Machine-learning estimates, not calculations

Calculations on Be on Si's site next to P on C's site in 3C-SiC (space group F-43m) with ML-estimated HSE06 yield a binding energy (positive if they attract) (Be_Si(0) + P_C(+1) → Be_Si–P_C(+1)) of 1.1 eV.

With surrogate HSE06, we obtain for the Ni–H complex (Ni(Si)–H(i)) in Si a binding energy (positive if they attract) (Ni_Si(0) + H_i(-1) → Ni_Si–H_i(-1)) of 1.57 eV.